Approximate values from a learned model for known or invented materials

| formula | symmetry | system | functional | result |
|---|---|---|---|---|
| Zn3B7O13Cl boracite | - | - | ML-DFT-r2SCAN | E_form -2.35 eV/atom |
| LaPd2B | P6222, #180 | interchange of one B atom and one Pd atom, charge: 0 | ML-DFT-r2SCAN | E_f (close antisite pair) 2.24 eV |
| AgGeBi | Pmn21, #31 | - | ML-DFT-r2SCAN | bulk elastic modulus 55 GPa |
| Ba3ZnPtO6 | R-3c, #167 | - | ML-DFT-r2SCAN | modulus of elasticity in shear 45.2 GPa |